{"compound": "rhombohedral Y4ScIn2", "space_group": "R-3m, No. 166", "method": "ML-r²SCAN", "plasma frequency [eV]": 2.0}
{"compound": "FrKSnO3", "space_group": "C2/c", "method": "ML-r²SCAN", "mean electron mass [electron masses]": 0.4}
{"compound": "V3Co9Rh3N", "space_group": "P4mm", "method": "ML-r²SCAN", "plasma frequency [eV]": 2.7}
{"compound": "monoclinic RbBeCl3", "space_group": "C2/m, No. 12", "method": "ML-r2SCAN+rVV10", "hole mass [m_e]": 5}
{"compound": "a-TiO2–Al2O3–HfO2 (71.3 mol% TiO2, 14.9 mol% Al2O3, 13.8 mol% HfO2)", "method": "ML-r2SCAN+rVV10", "remark": "a learned potential made the glass", "formation energy [eV/atom]": -3.3}
{"compound": "RbCl(100)/CdBr2(0001) [4H polytype] heterointerface", "method": "ML-r2SCAN+rVV10 with HSE06 band edges", "valence offset (film less substrate) [eV]": 0.9}
{"compound": "pyrochlore Pb2Ho2O7", "system": "W-on-Pb substitution", "method": "ML-r2SCAN with HSE06 band edges", "remark": "further charges may be stable; 4f levels left out", "transition level above valence band (0/-1) [eV]": 2.6}
{"compound": "CdMnFe4O8", "space_group": "R3m", "method": "ML-r2SCAN+U", "shear modulus [GPa]": 56}
{"compound": "monoclinic RbAcW2O8", "space_group": "C2/m, No. 12", "method": "ML-r²SCAN", "remark": "without LO-TO splitting", "top optical phonon [cm⁻¹]": 929}
{"compound": "amorphous SiO1.45N0.36 on GaAs", "method": "ML-r2SCAN with hybrid band edges", "remark": "a learned potential made the glass; this method failed a lab check", "electron barrier [eV]": 3.5}
{"compound": "tetragonal LuHgIn", "space_group": "I422, No. 97", "method": "ML-r²SCAN", "plasma frequency [eV]": 3.5}
{"compound": "Hf(0001) on SnO2-ended BaSnO3(001) (cubic perovskite structure)", "method": "ML-r2SCAN+rVV10 with HSE06 band edges", "electron barrier [eV]": -0.7}
{"compound": "AgTlF3", "space_group": "Fm-3m", "system": "(111) surface", "method": "ML-r2SCAN+rVV10", "surface energy [J/m²]": 0.4}
{"compound": "hexagonal scandium disilicide (ScSi2)", "space_group": "P6422, No. 181", "system": "(11-22) facet", "method": "ML-r2SCAN+rVV10", "surface energy [J/m²]": 1.4}
{"compound": "a-Hf0.78Ti0.22O1.04N0.64", "method": "ML-r2SCAN+rVV10", "remark": "a learned potential made the glass", "formation energy [eV/atom]": -2.9}
{"compound": "Rh impurity in Ta at T = 600 K", "method": "ML-r²SCAN", "free energy of segregation to grain boundaries [eV]": -0.6}